# Estimates from a network trained on simulations for known or invented materials (not calculations)

Calculations on Mo₇Fe₈Si₈ (space group #1) with ML-DFT-r2SCAN yield a bulk modulus B0 of 212 GPa. Calculations on a neodymium antisite on the germanium site in NdGeBO₅ (space group #14) (in the growth that favours it most) with ML-r2SCAN with HSE06 band edges (remark: further charges may be stable) yield a defect formation energy E^f for a mid-gap Fermi level of 2.59 eV. With ML-revTPSS, we obtain for YCo₃ (space group #166) an E_form of -0.12 eV/atom. Calculations on Cr₈VMo₇F₄₈ (space group #148) with ML-r2SCAN+U yield a shear modulus of elasticity of 32.7 GPa. Calculations on Ba3CeHf2O9 (space group P-3m1) with ML-r2SCAN+U and HSE06 yield a clamped-ion dielectric permittivity ε(∞) of 4.17. Calculations on Si2Os6Pd7Rh4 (space group P-3m1) with ML-DFT-r2SCAN yield a predicted band gap of 0.00 eV. With ML-HSE06 with spin–orbit coupling, we obtain for the MgSeTe (Te content 6.25%)/In₀.₆₂₅Al₀.₁₂₅Ga₀.₂₅As heterojunction, (001) orientation, at the in-plane lattice constant of GaAs (remark: this method failed a lab check) a valence band offset of MgSe₀.₉₃₇₅Te₀.₀₆₂₅ with respect to In₀.₆₂₅Al₀.₁₂₅Ga₀.₂₅As of -1.51 eV. With an ML model of a dielectric-dependent hybrid with spin–orbit coupling, we obtain for La0.5Y0.5ScO3/K0.5Na0.5NbO3 on SrSn0.5Ti0.5O3(001) (remark: this method failed a lab check) a conduction band offset of K₀.₅Na₀.₅NbO₃ with respect to La₀.₅Y₀.₅ScO₃ of -3.21 eV.